indium nitrate (space group Cc), F on the O site | ML-DD-RSH-CAM (remark: further charges may be stable) | charge-state transition level (0/-1) referenced to the VBM 5.08 eV
SnRb₄Bi₄(101) surface (space group C2/m) | ML-r²SCAN+rVV10 | surface energy γ 0.29 J m⁻²
Y₂Sc₃Sn₂ (space group C2/m) | ML-r2SCAN meta-GGA | estimated bandgap 0.00 eV
Cr₈Co₂Pt₂Rh₁₅ (space group P1̄) | ML-r2SCAN meta-GGA | estimated bandgap 0.00 eV
silicon boron hafnium oxynitride glass (B/(Si+B+Hf) = 0.39, Hf/(Si+B+Hf) = 0.18, N/(N+O) = 0.06) | ML-r²SCAN+rVV10 (remark: a learned potential made the glass) | elastic modulus 62 GPa
Zn₂SiS₄ (space group I4̄2d), native Si interstitial, Δμ at the growth limit of lowest defect ΔHf | ML-r²SCAN with HSE06 band edges (remark: further charges may be stable) | formation energy with the Fermi level at midgap 3.81 eV
germanium lanthanum oxynitride glass (La/(Ge+La) = 0.14, N/(N+O) = 0.07) | an ML model of a learned potential | density 3.97 g cm⁻³
TaMnNi₁₄ (space group I4/mmm) | ML-r2SCAN meta-GGA | plasma frequency 3.39 eV
magnesium hydride (space group P3), H vacancy | ML-HSE06 hybrid DFT (remark: further charges may be stable) | charge-state transition level (0/-1) referenced to the VBM 4.00 eV
MgCuN (space group Pnma) | ML-r2SCAN meta-GGA | average linear thermal expansion coefficient at 300 K 9.7 ×10⁻⁶ K⁻¹
NbSi2 on O-terminated diamond(001) | ML-r²SCAN with HSE06 band edges (remark: this method failed a lab check) | ΦBn 3.02 eV
Ca₆ScGa(BO₃)₆ (space group R3̄) | ML-r2SCAN meta-GGA | total (electronic + ionic) dielectric constant 11.5
Tm(SeO₃)Br (space group Pnma), evaluated at temperature T = 300 K | ML-r2SCAN meta-GGA | isotopically pure κph 1.91 W/(m K)
LaFe₃Co₅SiGe (space group P6̄) | ML-r2SCAN meta-GGA | average linear thermal expansion coefficient at 300 K 11.3 ×10⁻⁶ K⁻¹
SrGeO₃/PbTiO₃ (substrate: LaGaO₃(001)) | an ML model of a dielectric-dependent hybrid with spin–orbit coupling (remark: this method failed a lab check) | valence band step from PbTiO₃ to SrGeO₃ -1.15 eV
SnInSi₂P(100) surface (space group I4mm) | ML-DFT (PBEsol) | WF 4.43 eV